Machine-learning estimates, not calculations

We ran estimated DFT-HSE06 on Ca on In's site next to interstitial H in bixbyite In2O3 (Ia-3) (remark: shallow levels aren't counted) and found that its E_c − ε(+1/0) is 2.27 eV.
When a pair made of a tin atom occupying a silicon lattice site and a tellurium atom occupying an oxygen lattice site in low quartz (SiO2) is calculated with ML-predicted DFT-HSE06 (remark: shallow levels aren't counted), the E_c − ε(+3/+2) is 7.24 eV.
When a pair made of a gallium atom occupying an aluminum lattice site and a manganese atom occupying an aluminum lattice site in wurtzite AlN is calculated with estimated DFT-HSE06 (remark: shallow levels aren't counted), the E_c − ε(+1/0) is 4.27 eV.
When a pair made of a lutetium atom occupying a hafnium lattice site and a tantalum atom occupying a hafnium lattice site in ferroelectric orthorhombic HfO2 is calculated with ML-estimated DFT-HSE06 (remark: shallow levels aren't counted), the E_c − ε(-3/-4) is 0.65 eV.
We ran surrogate DFT-HSE06 on a pair made of an aluminum atom occupying a titanium lattice site and a molybdenum atom occupying a titanium lattice site in anatase (TiO2) (remark: shallow levels aren't counted) and found that its E_c − ε(+1/0) is 0.61 eV.
When a pair made of an arsenic atom occupying a boron lattice site and a hafnium atom occupying a boron lattice site in h-BN is calculated with ML-estimated DFT-HSE06 (remark: shallow levels aren't counted), the E_c − ε(+1/0) is 1.81 eV.
When a pair made of a calcium atom occupying a scandium lattice site and a cobalt interstitial defect in bixbyite Sc2O3 is calculated with ML-predicted DFT-HSE06 (remark: shallow levels aren't counted), the E_c − ε(0/-1) is 0.7 eV.
When a pair made of a calcium atom occupying a boron lattice site and a boron vacancy in cubic BAs is calculated with ML-DFT-HSE06 (remark: shallow levels aren't counted), the E_c − ε(0/-1) is 0.93 eV.
When a pair made of a gallium atom occupying a zirconium lattice site and a tin atom occupying a zirconium lattice site in baddeleyite (ZrO2) is calculated with estimated DFT-HSE06 (remark: shallow levels aren't counted), the E_c − ε(-1/-3) is 0.95 eV.
When a pair made of a beryllium interstitial defect and a chromium interstitial defect in A-type La2O3 is calculated with estimated DFT-HSE06 (remark: shallow levels aren't counted), the E_c − ε(+3/+2) is 2.08 eV.
We ran ML-estimated DFT-HSE06 on a pair made of a rhenium atom occupying an aluminum lattice site and interstitial aluminum in zincblende AlAs (F-43m) (remark: shallow levels aren't counted) and found that its E_c − ε(+3/+2) is 1.56 eV.
We ran ML-DFT-HSE06 on a pair made of a copper atom occupying a cadmium lattice site and a cadmium vacancy in zincblende CdTe (F-43m) (remark: shallow levels aren't counted) and found that its E_c − ε(-2/-3) is 0.53 eV.